Estimates only: a machine-learned model predicted what each named method would give, and no value below is a calculation or measurement. Some random noise has been added.

The association energy (energy released on pairing, with all species neutral) obtained with ML-HSE06 for an extra Ti atom between lattice sites paired with H substituting for N at nearest-neighbour distance in Si3N4 (P63/m) is 2.55 eV.
With exchange and correlation described by ML-HSE06, the defect-pair binding energy for one Pd atom in place of a host Hf atom and the Ba-on-Hf substitution in adjacent positions in the HfZrO4 lattice (remark: all defects neutral) is 0.9 eV.
In the ML-HSE06 description of an interstitial N atom directly beside the Zn-on-B substitution in BAs (F-43m), the pair binding energy (energy of the isolated neutral defects minus that of the neutral pair) is 0.57 eV.
The ML-HSE06 prediction for the neutral binding energy (referenced to the two isolated neutral defects, positive if pairing is favoured) of substitutional P on the O site in the first coordination shell of the Br-on-O substitution in Cu2O (Pn-3m) is 1.4 eV.
For reference, the ML-HSE06 pairwise binding energy for As at a site normally held by Mo next to an added H atom on top of the layer in monolayer MoTe2 (remark: all defects neutral) is about 1.6 eV.
In the ML-HSE06 description of polar orthorhombic HfO2 containing an extra Ti atom between lattice sites and Cu occupying one Hf site as nearest neighbours, the defect-pair binding energy (all species neutral, positive for attraction) is about 7.87 eV.
The ML-HSE06 functional places the pairing energy (isolated neutral defects minus neutral pair, positive if bound) for the first-neighbour pair formed by Sr at a site normally held by Sn and Sb on the O sublattice in litharge-type SnO at -0.8 eV.
The pairing energy (isolated neutral defects minus neutral pair, positive if bound) for a single Ru interstitial and Pd occupying one Zn site in adjacent positions in the ZnTe (F-43m) lattice, according to ML-HSE06, is about 1.7 eV.
The short answer is that the ML-HSE06 binding energy (separated minus paired, all defects neutral) for the F-on-O substitution as a nearest neighbour of Bi occupying one O site in quartz-type GeO2 is 3.01 eV.
Note that the ML-HSE06 binding energy for the nearest-neighbour pair of one Ti atom in place of a host Si atom and one S atom in place of a host C atom in 3C-SiC (remark: all defects neutral) is 1.1 eV.
The ML-HSE06 value of the binding energy (neutral pair relative to its separate neutral parts, positive if bound) for the first-neighbour pair formed by a single Re atom replacing Al and an empty O lattice site in θ-Al2O3 is 1.41 eV.
